- monoclinic B3BaLiS6 [Cc]: ML-r2SCAN and r2SCAN+rVV10 static permittivity 6.8
- orthorhombic AgPd [Pnma]: ML-DFT-r2SCAN bulk modulus 139 GPa
- non-crystalline aluminum titanium hafnium oxide (Ti/(Al+Ti+Hf) = 0.2, Hf/(Al+Ti+Hf) = 0.19): ML-r2SCAN+rVV10 (remark: a learned potential made the glass) formation energy -3.35 eV/atom
- cubic AlLi [Pm-3m]: ML-DFT-r2SCAN bulk modulus 48.6 GPa
- C22H16N2O2 [P-1]: ML-DFT-HSE06 estimated band gap 2.92 eV
- amorphous Si71Ni16Hf13 oxide: ML-DFT-r2SCAN (remark: a learned potential made the glass) static dielectric constant 5.56
- AgLi4NbO5 [P-1]: ML-DFT-r2SCAN (remark: without LO-TO splitting) top optical phonon 780 cm-1
- amorphous Hf0.7Zr0.3O2/4H-SiC insulator-semiconductor interface: ML-r2SCAN with hybrid band edges (remark: a learned potential made the glass; this method failed a lab check) electron barrier 0.70 eV
- tetragonal O4Sn2Ti [P42/mbc], carbon atom occupying an oxygen lattice site: ML-DFT-HSE06 (remark: further charges may be stable) transition level above valence band (+1/0) 0.60 eV
- Si2Te3O [P21/c]: ML-r2SCAN and r2SCAN+rVV10 electronic permittivity 6.07
- monoclinic In2O13V4 [P21/c], single In ↔ V site swap, charge: 0: ML-r2SCAN+U energy to exchange two nearby atoms 2.42 eV
- hexagonal AgSb3Zr5(21-32) surface [P63/mcm]: ML-RPBE adsorption energy of H by RPBE -1.04 eV
- tetragonal O5SbV [P4/n]: ML-DFT-r2SCAN estimated band gap 2.28 eV
- In0.4375Al0.4375Ga0.125Sb/In0.125Al0.875Sb heterojunction on In0.3125Ga0.6875Sb(001): ML-HSE06 with spin–orbit coupling (remark: this method failed a lab check) electron barrier from the first layer into the second 0.27 eV
- tetragonal F13KSc4 [I-4]: ML-DFT-r2SCAN (remark: without LO-TO splitting) top optical phonon 543 cm-1
- monoclinic N7P3Sr3(11-1) surface [P2/c]: ML-DFT-r2SCAN ionization energy 3.80 eV
- AuGeAs [Cmce]: ML-DFT-r2SCAN (remark: without LO-TO splitting) top optical phonon 268 cm-1
- P21/c As2Se3(010) on Pm-3m RbCaF3(100): ML-r2SCAN+rVV10 (remark: this method failed a lab check) work of separation 0.25 J/m²
- rhombohedral NaO2Y [R-3m]: ML-DFT-r2SCAN hole mass 2.63 m_e
- rhombohedral BaBiKO6Te [R3]: ML-DFT-r2SCAN mean electron mass 0.38 m_e
- HgCaTe2 [Cm], (010) surface, from the bulk band edges: ML-r2SCAN+rVV10 ionization energy 5.22 eV
- interface between Cd(0001) and Ta3N5(011): ML-r2SCAN+rVV10 (remark: this method failed a lab check) work of separation 0.70 J/m²
- Y2HfH7 [P-3m1]: ML-DFT-r2SCAN estimated band gap 0.00 eV
- triclinic Mg4N12Ta2Th3U [P1]: ML-DFT-r2SCAN estimated band gap 1.40 eV
- P6/mmm HfB2(0001) on I-43d Bi4Si3O12(110): ML-r2SCAN+rVV10 with HSE06 band edges (remark: this method failed a lab check) electron barrier 2.15 eV
- hexagonal Hf(10-10)/L-Mg2NF(001) Schottky contact: ML-r2SCAN+rVV10 with HSE06 band edges (remark: this method failed a lab check) electron barrier 0.87 eV
- orthorhombic AgCs2F6Sr [P21212], at 300 K: ML-r2SCAN+U isotopically pure lattice thermal conductivity 0.74 W/(m K)
- rhombohedral Al2O3(01-12) with a chalcopyrite CaGeN2(100) overlayer: ML-r2SCAN+rVV10 (remark: this method failed a lab check) work of separation 2.01 J/m²
- monoclinic Lu2MnO6V(001) surface [P21/c], from the bulk band edges: ML-r2SCAN+U ionization energy 3.74 eV
- TaB2/SiGe(110): ML-r2SCAN with HSE06 band edges (remark: this method failed a lab check) electron barrier 0.62 eV
- trigonal Ba3CuNb2O9 [P-3m1], neutral oxygen vacancy, O-rich: ML-r2SCAN+U defect formation energy 3.53 eV
- orthorhombic Fe4O8Si(100) surface [I212121]: ML-DFT-r2SCAN surface energy 1.11 J/m2